However they are worded, all statements below give machine-learned estimates of the named method's results, not calculations or measurements. Some random noise has been added.

As for the CuAu(101)-on-rutile-type ZnF2(110) interface carrying N at 1/2 monolayer coverage (remark: not checked against measurements), the film-substrate work of separation (including relaxation, with the impurity remaining on the surface where it is more stable) with ML-r2SCAN comes out at about 0.2 J/m².
The ML-r2SCAN+rVV10 prediction for the work of separation (relaxed, with the impurity staying on whichever surface gives the lower energy) of the interface between Cr(110) and YAlO3(001) (orthorhombic perovskite structure) containing Cl at 0.58 monolayer coverage (remark: this method failed a lab check: a work of adhesion's change between two substrates) is about 0.6 J/m².
Using ML-r2SCAN+rVV10, we find that the relaxed film-substrate work of separation for fluorite-type NiSi2(111) coated with TiAl(101), with 8.0e14 atoms/cm² of F at the boundary (remark: this method has passed no lab check, and failed one on pairs that react) is about 0.7 J/m².
If you need the relaxed work of separation (impurity left on the energetically preferred surface) for a layer of Pd(111) on a substrate of rock salt-type TiN(110) with a sheet density of 9.1e14 H atoms per cm² sandwiched between them (remark: this method has passed no lab check, and failed one on pairs that react), ML-r2SCAN+rVV10 gives about 2.2 J/m2.
The ML-r2SCAN+rVV10 functional places the relaxed work of separation (cost per unit area of detaching the film, with the impurity on the more favourable face) for the Ag(111)/C-ended WC(0001) (tungsten carbide structure) junction incorporating 5.9e14 atoms/cm² of B (remark: this method has passed no lab check, and failed one on pairs that react) at 1.3 J/m².
At the ML-r2SCAN+rVV10 level, the work of separation after relaxation for Cu3Au(111) on rutile-type IrO2(110) with 2.5e14 Ti atoms per square centimetre between them (remark: this method has passed no lab check, and failed one on pairs that react) is 1.8 J/m².
ML-r2SCAN relaxed interfacial work of separation for the Rh(111)/SiO2(101) (α-cristobalite structure) interface after the addition of H at an areal density of 12.2 nm^-2 (remark: not checked against measurements): about 0.0 J/m².
For Cr(110) on MnP-type NiGe(011) with 12.6 atoms/nm² of F trapped beneath the film (remark: this method has passed no lab check, and failed one on pairs that react), ML-r2SCAN+rVV10 gives the work of separation as 0.46 J/m².
The ML-r2SCAN+rVV10 value of the interfacial work of separation (both surfaces relaxed, impurity retained by the one that binds it more strongly) for the NiAl(110)/orthorhombic perovskite-type LaScO3(100) stack with F impurities at 1.1e15 cm⁻² between the layers (remark: this method failed a lab check: a work of adhesion's change between two substrates) is 2.01 J/m2.
ML-r2SCAN+rVV10 predicts the work of separation for Mo(110)/HfO2(101) (tetragonal zirconia structure) with a sheet density of 1.0e15 O atoms per cm² between film and substrate (remark: this method failed a lab check: a work of adhesion's change between two substrates) to be 1.6 J/m².
ML-r2SCAN+rVV10 puts the relaxed separation energy per unit area for Sb(0001) in contact with wurtzite-type AlN(11-20) across an interface containing 14.0 atoms/nm² of B (remark: this method failed its lab check) at about 0.5 J/m².
